Machine-learning estimates, not calculations

Within surrogate HSE06, Sc on Zr's site next to Y on Hf's site in Hf0.5Zr0.5O2 in hafnia's polar orthorhombic form, with Hf and Zr in alternate (001) planes is found to have an equilibrium binding energy at the conduction band's bottom of -0.14 eV.
Within surrogate HSE06, F substituting for C as a nearest neighbour of F occupying one Si site in 3C-SiC is found to have a pair binding energy (F_C(+1) + F_Si(-1) → F_C–F_Si(0)) of 3.85 eV.
Lutetium replacing an indium atom beside a germanium atom occupying an indium site in bixbyite In2O3 was studied in estimated HSE06, where its association energy for Ge_In(+1) + Lu_In(0) → Ge_In–Lu_In(+1) equals 0.05 eV.
Within ML-estimated HSE06, B on Ge's site next to In on Si's site in SiGe, ordered as zinc blende (the real alloy is random) is found to have a neutral binding energy of -0.15 eV.
Within estimated HSE06, the N_O substitutional defect with Li occupying one Hf site as its nearest neighbour in monoclinic HfO2 in P21/c is found to have a binding energy, neutral complex from neutral partners of 4.09 eV.
Within estimated HSE06, a Mn interstitial paired with an O_i interstitial in beta-Ga2O3 in C2/m is found to have a binding energy (positive if they attract) (between neutral defects) of 2.02 eV.
Within ML-HSE06, Ti on the Ge sublattice adjacent to a single Mo atom replacing Ge in α-quartz GeO2 in P3121 is found to have a complex binding energy, Mo_Ge(+2) + Ti_Ge(0) → Mo_Ge–Ti_Ge(+2) of 0.22 eV.
Within ML-estimated HSE06, As on the N site paired with La at a Si site in β-Si3N4 is found to have a charge-conserving binding energy for As_N(+1) + La_Si(0) → As_N–La_Si(+1) of 2.09 eV.
The F_i-Ni_i complex in hexagonal BN was studied in ML-predicted HSE06, where its binding energy of the neutral pair equals 3.41 eV.
Mn at an interstitial site paired with one Ag atom in place of a host Al atom at nearest-neighbour distance in α-Al2O3 was studied in surrogate HSE06, where its binding energy of the +3 complex equals 2.05 eV.
The Sn_In-Sr_In pair in CuAu-I ordered InGaAs2 in P-4m2 (an ordered alloy) was studied in estimated HSE06, where its binding energy (positive if they attract) (between neutral defects) equals 0.89 eV.
The Sc_Ga substitutional defect with As on the P sublattice as its nearest neighbour in zinc-blende GaP in F-43m was studied in surrogate HSE06, where its binding energy for E_F pinned at the conduction band's bottom equals 0.01 eV.
Y in place of one Si atom beside a Sb_Si substitution in zircon-type HfSiO4 was studied in ML-predicted HSE06, where its complex binding energy, Sb_Si(-1) + Y_Si(-1) → Sb_Si–Y_Si(-2) equals -0.11 eV.
Within estimated HSE06, a Cu_i interstitial paired with interstitial F in silicon is found to have a binding energy (positive if they attract) (Fermi level at the valence band's top) of -0.2 eV.
The Fe_i-H_i complex in B4 ZnO was studied in ML-estimated HSE06, where its charge-conserving binding energy for Fe_i(+2) + H_i(+1) → Fe_i–H_i(+3) equals -0.79 eV.
Within ML-predicted HSE06, the Ca_Ga-Sb_Ga complex in wurtzite GaN in P63mc is found to have an energy released by the reaction Ca_Ga(-1) + Sb_Ga(+2) → Ca_Ga–Sb_Ga(+1) of 0.93 eV.
Within ML-HSE06, interstitial C next to interstitial H in bulk 2H-MoS2 is found to have a binding energy (attraction positive) for C_i(0) + H_i(-1) → C_i–H_i(-1) of 2.17 eV.
A complex of substitutional indium on the zinc sublattice and a Zr_Ga substitution in crystalline InGaZnO4, with Ga and Zn ordered in rows was studied in estimated HSE06, where its binding energy (positive if they attract) (Fermi level at mid-gap) equals -0.28 eV.
Within ML-predicted HSE06, F occupying one O site in the first coordination shell of one Fe atom in place of a host Zr atom in monoclinic ZrO2 in P21/c is found to have a binding energy when E_F lies at the host's own trapped hole's level of -0.14 eV.
The complex formed by a substitutional gallium impurity and the vanadium interstitial in diamond-cubic Ge was studied in estimated HSE06, where its binding energy of the complex (Ga_Ge^- + vanadium_i^2+ -> (Ga_Ge–vanadium_i)^+, positive means attraction) equals 0.8 eV.
Substitutional N on the O site and a single Zn atom replacing Ti side by side in anatase TiO2 was studied in ML-HSE06, where its binding energy of the neutral pair equals 3.23 eV.
Within ML-HSE06, Al on Sn's site next to Te on O's site in romarchite (SnO) is found to have an energy gain upon Al_Sn(+1) + Te_O(0) → Al_Sn–Te_O(+1) of 0.46 eV.
Within ML-HSE06, germanium on the aluminum site next to lanthanum at an aluminum site in wurtzite AlN is found to have an association energy for Ge_Al(-1) + La_Al(0) → Ge_Al–La_Al(-1) of 0.45 eV.
A cobalt interstitial paired with interstitial hydrogen in diamond was studied in estimated HSE06, where its binding energy with the Fermi level at the valence band's top equals -0.73 eV.